ML-r²SCAN gives orthorhombic Y15MgV10Cu7Pb12 (space group #35) an ε″ (interband, 0.5 eV) of 30.

ML-r²SCAN gives CaLaAl4Zn2 (space group R-3m) an ε″ (interband, 0.5 eV) of 45.

ML-r²SCAN predicts that monoclinic intermetallic CaRhAu11 (space group #12) has an ε″ (interband, 0.5 eV) of 79.

ML-r²SCAN gives orthorhombic intermetallic Sr2Au3Pt (space group #25) an ε″ (interband, 0.5 eV) of 18.

ML-r²SCAN gives cubic intermetallic LiScCuAl (space group #216) an ε″ (interband, 0.5 eV) of 19.

ML-r²SCAN gives trigonal intermetallic Y3Pt2Ag (space group #156) an ε″ (interband, 0.5 eV) of 71.

ML-r²SCAN predicts that monoclinic intermetallic Ca3Ni4Zn7 (space group #12) has an ε″ (interband, 0.5 eV) of 98.

ML-r²SCAN gives YTi3CuSi (space group P-6m2) an ε″ (interband, 0.5 eV) of 60.

ML-r²SCAN predicts that cubic intermetallic TiCoAl2 (space group #216) has an ε″ (interband, 0.5 eV) of 7.

ML-r²SCAN predicts that rhombohedral intermetallic Co2RuGa4 (space group #160) has an ε″ (interband, 0.5 eV) of 52.

ML-r²SCAN predicts that tetragonal Zr3Al8Ga5Cu2Ni2 (space group #123) has an ε″ (interband, 0.5 eV) of 61.

ML-r²SCAN gives cubic GePtIrRh (space group #216) an ε″ (interband, 0.5 eV) of 62.

ML-r²SCAN predicts that trigonal Ca2Mg4Zn4GaPd6 (space group #156) has an ε″ (interband, 0.5 eV) of 101.

ML-r²SCAN gives Ca2MgPt2Ag3 (space group Cm) an ε″ (interband, 0.5 eV) of 71.

ML-r²SCAN gives hexagonal intermetallic Y3Mg3Rh2Ga (space group #189) an ε″ (interband, 0.5 eV) of 74.

ML-r²SCAN gives orthorhombic intermetallic GdAu12 (space group #44) an ε″ (interband, 0.5 eV) of 120.

ML-r2SCAN+rVV10 predicts that La6Sn2NF (space group Fm-3m) has an ε″ (interband, 0.5 eV) of 42.

ML-r²SCAN gives Ca3Cu6Ga5 (space group Immm) an ε″ (interband, 0.5 eV) of 93.

ML-r²SCAN predicts that Ba2NiAu3 (space group Pmm2) has an ε″ (interband, 0.5 eV) of 22.

ML-r²SCAN gives orthorhombic intermetallic Ti4Ir5Cu (space group #17) an ε″ (interband, 0.5 eV) of 50.

ML-r²SCAN predicts that YIr2Sn (space group R-3m) has an ε″ (interband, 0.5 eV) of 56.

ML-r²SCAN predicts that La3Sc6Ga11Fe16Si5 (space group P3) has an ε″ (interband, 0.5 eV) of 61.

ML-r²SCAN gives tetragonal intermetallic Ca2Ta9Pt (space group #123) an ε″ (interband, 0.5 eV) of 80.

ML-r²SCAN gives monoclinic NiLiSb4 (nickel lithium antimonide) (space group #14) an ε″ (interband, 0.5 eV) of 50.